Machine-learning estimates, not calculations

Compound & Space group & Case & Method & Remark & Result \\
\hline
quartz-type GeO2 & - & Sb-on-Ge substitution with one Te atom in place of a host O atom as its nearest neighbour & ML-predicted HSE06 & shallow levels aren't counted & thermodynamic charge transition level (+4/+3) from the valence band 0.23 eV \\
ferroelectric orthorhombic HfO2 & - & Sc_Hf-Cr_i complex & ML-estimated HSE06 & shallow levels aren't counted & energy of the -2/-3 transition above the valence band top 5.52 eV \\
β-Si3N4 & P63/m & nearest-neighbor pair of lithium at a silicon site and iron on the silicon site & ML-estimated HSE06 & shallow levels aren't counted & ε(-4/-5) − E_V 5.03 eV \\
rutile TiO2 & - & complex of substitutional Ge on the Ti sublattice and substitutional Nb on the Ti sublattice & surrogate HSE06 & shallow levels aren't counted & ε(+1/0) above the valence band maximum 3.19 eV \\